Machine-learning estimates for known or invented materials:

Within ML-r²SCAN+rVV10, the Y4Cu3BiSe2S3 (010) surface [Cmcm] is found to have a vacuum work function of 4.02 eV.

Within ML-HSE06, Se16Ta15NbO88 [R3m] is found to have an estimated energy gap of 4.31 eV.

BaBi [C2/m] was studied in ML-HSE06, where its estimated energy gap equals 0.00 eV.

Within ML-r²SCAN+rVV10, ScB12(111) on top of Ba2SnO4(001) (remark: this method failed a lab check) is found to have an interfacial work of separation of 1.28 J m-2.

amorphous Pt56Si30Al14 oxide was studied in ML-r2SCAN (remark: a learned potential made the glass), where its static k value equals 8.6.

Within ML-HSE06, the Ca2VWO6 (010) surface [P21/c] (from the bulk band edges) is found to have a valence band maximum below the vacuum level of 4.22 eV.

non-crystalline InGeSbSe (atomic ratio In:Ge:Sb:Se = 25:19:15:41) was studied in ML-r²SCAN+rVV10 (remark: a learned potential made the glass), where its elastic modulus (E) equals 34.0 GPa.

the KTaO3–NaSbO3 heterointerface grown on GdScO3(001) was studied in an ML model of a dielectric-dependent hybrid + spin-orbit coupling (remark: this method failed a lab check), where its E_c(NaSbO3) - E_c(KTaO3) equals -1.22 eV.